RbClO4 in I-4; ML-HSE06; predicted least direct gap 7.86 eV
double perovskite Sr2GdTaO6; ML-r2SCAN; predicted least direct gap 4.25 eV
monoclinic K3YSb2Se6 in Cm, #8; ML-HSE06; predicted least direct gap 1.97 eV
tetragonal LaNa2AlTe4 in I-42m, #121; ML-HSE06+D3; predicted least direct gap 1.82 eV
monoclinic CsRbSn2Cl6 in P21, #4; ML-r2SCAN+rVV10; predicted least direct gap 2.72 eV
monoclinic C10H8I2N2O2Pb in C2/c, #15; ML-r2SCAN+rVV10; predicted least direct gap 2.38 eV
triclinic Th4H5CuN2Se3 in P1, #1; ML-HSE06; predicted least direct gap 2.64 eV
orthorhombic AlTeAt in Pnma, #62; ML-HSE06; predicted least direct gap 2.67 eV
Ba6LuFe2Sb3O18 in P42/mnm; ML-GW (G0W0 from r2SCAN); predicted least direct gap 3.63 eV
cubic Cu6Sn4Si6P12S in I-43m, #217; ML-HSE06; predicted least direct gap 1.11 eV
Mg(SeCN)2 in C2/c; ML-HSE06; predicted least direct gap 4.01 eV
P4O6 in I-43m; ML-HSE06; predicted least direct gap 5.20 eV
cubic Na3Fe3Os4O16 in P-43m, #215; ML-r2SCAN+U; predicted least direct gap 0.65 eV
C14H14ClNO4 in P-1; ML-r2SCAN+rVV10; predicted least direct gap 2.65 eV
cubic Fr2KYI6 in Fm-3m, #225; ML-r2SCAN+rVV10; predicted least direct gap 3.78 eV
monoclinic Ac2TlAuS2 in P21/m, #11; ML-HSE06; predicted least direct gap 0.93 eV
orthorhombic RaCu2SnS4 in Ama2, #40; ML-r2SCAN; predicted least direct gap 1.07 eV
rhombohedral KNO3 in R-3, #148; ML-HSE06; predicted least direct gap 5.07 eV
rhombohedral Dy2Be4Cd2Se9 in R-3c, #167; ML-r2SCAN+rVV10 (remark: 4f levels left out); predicted least direct gap 2.09 eV
monoclinic Gd(CH3ON)2(HCO2)3 in C2, #5; ML-r2SCAN; predicted least direct gap 4.79 eV
orthorhombic YInO3; ML-HSE06; predicted least direct gap 4.32 eV
rhombohedral ScF3 in R-3c, #167; ML-HSE06; predicted least direct gap 9.00 eV
monoclinic Al2Zn3BSe7 in C2, #5; ML-r2SCAN; predicted least direct gap 1.47 eV
SrAgScS3 in P21/m; ML-HSE06; predicted least direct gap 1.72 eV
monoclinic Pb2ZrO5 in P21, #4; ML-r2SCAN+rVV10; predicted least direct gap 1.60 eV
trigonal K2Cd2Si2O7 in P-31m, #162; ML-r2SCAN; predicted least direct gap 3.60 eV
Na10Sr5Cr3Ga2O20 in P-31m; ML-r2SCAN+U; predicted least direct gap 0.85 eV
LaSc2AlSe6 in C2/c; ML-HSE06; predicted least direct gap 2.33 eV
Cs2Rb3NaSn4Cl14 in Imm2; ML-r2SCAN+rVV10; predicted least direct gap 1.75 eV
Mg2Br3F in C2/m; ML-HSE06; predicted least direct gap 5.78 eV
orthorhombic Rb2GeO3 in Cmc21, #36; ML-HSE06; predicted least direct gap 4.90 eV
TlMnScTe3 in Cmcm; ML-HSE06; predicted least direct gap 1.56 eV